# Learned estimates of DFT results for materials that may not exist (not simulated directly)

AlAsSeS$_{3}$ in P1 was studied in ML-r2SCAN meta-GGA, where its phonon free energy F$_{ph}$(200 K) equals 22.2 meV per atom.